Estimated by a model fitted to DFT

Compound; Theory; Remark; Work of separation [J/m²]
Ti2C(100) (Fd-3m)/TiH2(101) (I4/mmm) interface; ML-estimated r2SCAN+rVV10; -; 2.62
Fm-3m Cu(110) on Pm-3m AuZn(111); ML-estimated r2SCAN+rVV10; -; 2.79
HfTe2(0001) (P-3m1)/BaB2Se6(001) (Cmce) interface; ML-estimated r2SCAN+rVV10; this method failed a lab check: work of separation; 0.26
ScPt3(100) (Pm-3m)/AgScO2(0001) (R-3m) interface; ML-estimated r2SCAN+rVV10; this method failed a lab check: work of separation; 2.24
LaSb(100) (Fm-3m)/MgTe(10-10) (P63mc) interface; ML-estimated r2SCAN+rVV10; this method failed a lab check: work of separation; 0.52
Mo2C(101) (Pbcn)/Co2B(110) (I4/mcm) interface; ML-estimated r2SCAN+rVV10; -; 4.76
PdCu3(111) (Pm-3m)/VRh3(100) (Pm-3m) interface; ML-estimated r2SCAN+rVV10; -; 4.17
LaGa2(0001) (P6/mmm)/InSbS3(001) (Pnma) interface; ML-estimated r2SCAN+rVV10; this method failed a lab check: work of separation; 2.42
ZnS(100) (F-43m)/Rh2O3(100) (Pbcn) interface; ML-estimated r2SCAN+rVV10; -; 1.93
Ce(111) on B-ended NbB2(0001) (aluminium diboride structure); ML-estimated r2SCAN+rVV10; this method has passed no lab check, and failed one on pairs that react; 4.97
La(111)/Fe2P-structured Pd2Si(11−21); ML-estimated r2SCAN+rVV10; this method has passed no lab check, and failed one on pairs that react; 2.87
P4/nmm PrOCl(001) on Amm2 KNbO3(010); ML-estimated r2SCAN+rVV10; -; 0.72
Ti3InN(111) (Pm-3m)/Ti2AlN(0001) (P63/mmc) interface; ML-estimated r2SCAN+rVV10; -; 4.99
RbHoSe2(0001) (R-3m)/CaMg2N2(0001) (P-3m1) interface; ML-estimated r2SCAN+rVV10; -; 0.2
TlInS2(10-12) (P63/mmc)/Sr3Ti2O7(001) (I4/mmm) interface; ML-estimated r2SCAN+rVV10; -; 0.51
Ti6Ge5(110) (Ibam)/VRh3(110) (Pm-3m) interface; ML-estimated r2SCAN+rVV10; -; 4.34